Calculated results with some random noise added

3C-SiC (space group F-43m), C vacancy by approximate HSE06 => distance of the +1/0 level below the conduction band 0.15 eV